Task: estimate the ML-r²SCAN with HSE06's shift result for non-crystalline Si–Sb–S (13 at.% Si, 25 at.% Sb and 62 at.% S) (remark: a learned potential made the glass; this method failed a lab check).
Answer: predicted Tauc gap 2.00 eV

Task: estimate the ML-r²SCAN with HSE06's shift result for non-crystalline Al0.58Nb0.34Hf0.08Ox (remark: a learned potential made the glass; this method failed a lab check).
Answer: predicted Tauc gap 4.40 eV

Task: estimate the ML-r²SCAN with HSE06's shift result for non-crystalline Si-Bi-Al-O-N (cation ratio Si:Bi:Al = 43:28:29, N/(N+O) = 0.11) (remark: a learned potential made the glass; this method failed a lab check).
Answer: predicted Tauc gap 4.01 eV

Task: estimate the ML-r²SCAN with HSE06's shift result for amorphous Ta56Nb22Zn18Pb4 oxide (remark: a learned potential made the glass; this method failed a lab check).
Answer: predicted Tauc gap 4.39 eV